# Estimates from a network trained on simulations for materials that may not exist (not first-principles results)

Calculations on Zr-terminated orthorhombic perovskite-structured SrZrO3(101) with a Na(110) overlayer with ML-r2SCAN+rVV10 with HSE06 band edges yield an electron barrier of 0.5 eV.
Calculations on Fe0.77B0.16P0.07 glass with ML-DFT-r2SCAN (remark: a learned potential made the glass) yield a density of 7.2 g/cm³.
Calculations on sinoite-structured Si2N2O(010) with an AgMg(110) overlayer with ML-r2SCAN+rVV10 (remark: this method failed a lab check) yield a work of separation of 2.0 J/m².
Calculations on KLa9Ir4O24 (space group I4/m) with ML-DFT-r2SCAN yield a hole mass of 10 m_e.
Calculations on a dilute Se dopant in elemental ruthenium (space group P63/mmc) with ML-DFT-r2SCAN yield a heat of solution from its element of 1.9 eV.
With ML-r2SCAN+rVV10, we obtain for bilayer GeTe (remark: this method failed a lab check) a work of separation of 0.34 J/m².
With ML-DFT-r2SCAN, we obtain for crystalline NiRh/ZrO2 (remark: a learned potential made the glass) a unrelaxed work of separation of 1.5 J/m².
With ML-DFT-r2SCAN, we obtain for amorphous Hf0.4Ge0.06Sb0.34Se0.2 (remark: a learned potential made the glass) a static dielectric constant of 22.
Calculations on the (0 1 1) face of LiAgS (space group Fddd) with ML-r2SCAN+rVV10 yield an ionization potential of 5.0 eV.
Calculations on the Ca_i defect in Ca2LaSbO6 (space group Pc) with ML-DFT-HSE06 (remark: further charges may be stable) yield a transition level above valence band (0/-1) of 4.7 eV.
Calculations on the (1 0 3) face of ordered Sn0.5Ge0.5Se2 (space group I-4) with ML-r2SCAN+rVV10 yield a surface energy of 0.5 J/m2.
With ML-DFT-r2SCAN, we obtain for Ba2MgAl (space group Cmcm) a shear modulus of 12 GPa.
Calculations on the (1 1 0) face of Ba2Li4Al9In3Te22 (space group P21/c) with ML-RPBE yield an adsorption energy of C by RPBE of 4.1 eV.
With ML-r2SCAN+rVV10, we obtain for P4/mmm TaRu(111) on P63/mmc K3P(10-10) (remark: this method failed a lab check) a work of separation of 1.7 J/m².
Calculations on TaTe2(20-1) on ZnSe(100) with ML-r2SCAN+rVV10 (remark: this method failed a lab check) yield a work of separation of 0.3 J/m².
Calculations on Cu2W3I8Br (space group P63/m) with ML-DFT-r2SCAN yield an electronic permittivity by r2SCAN of 6.2.
With ML-DFT-PBEsol, we obtain for the (10-10) surface of Fe3AlC (space group P63/mmc) a work function of 4.7 eV.
With ML-r2SCAN+rVV10, we obtain for a dilute P solute in W (space group P63/mmc) a heat of solution from its element of 1.1 eV.
Calculations on the (1 1 0) face of Li4MgIr3 (space group P4/mmm) with ML-r2SCAN+rVV10 yield a surface energy of 1.5 J/m2.
With ML-r2SCAN+rVV10, we obtain for amorphous Ti45Hf24Au22Si9 oxide (remark: a learned potential made the glass) a Young's modulus of 102 GPa.
With ML-DFT-r2SCAN, we obtain for Ca8Ce2GeSb4N5 (space group Fd-3m) a predicted band gap of 0.0 eV.
With ML-r2SCAN+U+rVV10, we obtain for KCoSeO (space group P21/c) a bulk modulus of 29 GPa.
Calculations on amorphous Ge0.14Sb0.03Te0.83 with ML-r2SCAN+rVV10 (remark: a learned potential made the glass) yield a density of 5.6 g/cm³.
With ML-r2SCAN+rVV10 with HSE06 band edges, we obtain for the Te_S defect in moly disulfide (space group P63/mmc) (in the growth that favours it most) (remark: further charges may be stable) a formation energy with Fermi level in mid gap of 0.2 eV.